# A fitted model's guesses for real and hypothetical materials (not first-principles results)

With ML-r2SCAN+rVV10, we obtain for bilayer CrSe2 (remark: this method failed a lab check) a work of separation of 0.441 J/m².
Calculations on bilayer CdSe with ML-r2SCAN+rVV10 (remark: this method failed a lab check) yield a work of separation of 0.290 J/m².
Calculations on bilayer MgTiTeO6 with ML-r2SCAN+rVV10 (remark: this method failed a lab check) yield a work of separation of 0.412 J/m².
Calculations on bilayer ScSe3 with ML-r2SCAN+rVV10 (remark: this method failed a lab check) yield a work of separation of 0.380 J/m².
With ML-r2SCAN+rVV10, we obtain for bilayer Ta3Cl8 (remark: this method failed a lab check) a work of separation of 0.234 J/m².
Calculations on bilayer VSnSe3 with ML-r2SCAN+rVV10 (remark: this method failed a lab check) yield a work of separation of 0.337 J/m².
Calculations on bilayer FeI2 with ML-r2SCAN+rVV10 (remark: this method failed a lab check) yield a work of separation of 0.216 J/m².
With ML-r2SCAN+rVV10, we obtain for bilayer TaIrS4 (remark: this method failed a lab check) a work of separation of 0.336 J/m².
With ML-r2SCAN+rVV10, we obtain for bilayer YHCl (remark: this method failed a lab check) a work of separation of 0.227 J/m².
Calculations on bilayer AlSiSe3 with ML-r2SCAN+rVV10 (remark: this method failed a lab check) yield a work of separation of 0.246 J/m².
With ML-r2SCAN+rVV10, we obtain for bilayer TaS3 (remark: this method failed a lab check) a work of separation of 0.345 J/m².
With ML-r2SCAN+rVV10, we obtain for bilayer Ta3GeS6 (remark: this method failed a lab check) a work of separation of 0.382 J/m².
Calculations on bilayer V2S5 with ML-r2SCAN+rVV10 (remark: this method failed a lab check) yield a work of separation of 0.324 J/m².
With ML-r2SCAN+rVV10, we obtain for bilayer YAgAs2Se6 (remark: this method failed a lab check) a work of separation of 0.274 J/m².
Calculations on bilayer VS2Br2 (space group 12) with ML-r2SCAN+rVV10 (remark: this method failed a lab check) yield a work of separation of 0.220 J/m².
Calculations on bilayer Nb3TeI7 with ML-r2SCAN+rVV10 (remark: this method failed a lab check) yield a work of separation of 0.259 J/m².
Calculations on bilayer Ta2NiSe6 with ML-r2SCAN+rVV10 (remark: this method failed a lab check) yield a work of separation of 0.336 J/m².
With ML-r2SCAN+rVV10, we obtain for bilayer BiAsSe3 (remark: this method failed a lab check) a work of separation of 0.299 J/m².
With ML-r2SCAN+rVV10, we obtain for bilayer NaTaCl6 (remark: this method failed a lab check) a work of separation of 0.217 J/m².
With ML-r2SCAN+rVV10, we obtain for bilayer NbNi2Te3 (remark: this method failed a lab check) a work of separation of 0.357 J/m².
With ML-r2SCAN+rVV10, we obtain for bilayer NiHI (remark: this method failed a lab check) a work of separation of 0.262 J/m².
With ML-r2SCAN+rVV10, we obtain for bilayer WS2 (space group 160) (remark: this method failed a lab check) a work of separation of 0.344 J/m².
With ML-r2SCAN+rVV10, we obtain for bilayer CuF(OH) (remark: this method failed a lab check) a work of separation of 0.862 J/m².
With ML-r2SCAN+rVV10, we obtain for bilayer FeSbS3 (remark: this method failed a lab check) a work of separation of 0.330 J/m².
With ML-r2SCAN+rVV10, we obtain for bilayer SnPHO3 (remark: this method failed a lab check) a work of separation of 0.320 J/m².
With ML-r2SCAN+rVV10, we obtain for bilayer GeP2S6 (remark: this method failed a lab check) a work of separation of 0.259 J/m².
With ML-r2SCAN+rVV10, we obtain for bilayer Nb2PtSe6 (remark: this method failed a lab check) a work of separation of 0.354 J/m².
With ML-r2SCAN+rVV10, we obtain for bilayer IrTe (remark: this method failed a lab check) a work of separation of 0.595 J/m².
With ML-r2SCAN+rVV10, we obtain for bilayer Sb2Se2S (remark: this method failed a lab check) a work of separation of 0.297 J/m².
With ML-r2SCAN+rVV10, we obtain for bilayer Np3Se4Br (remark: this method failed a lab check) a work of separation of 0.357 J/m².
With ML-r2SCAN+rVV10, we obtain for bilayer Lu3Cl8 (remark: this method failed a lab check) a work of separation of 0.206 J/m².
With ML-r2SCAN+rVV10, we obtain for bilayer Al2S3 (remark: this method failed a lab check) a work of separation of 0.322 J/m².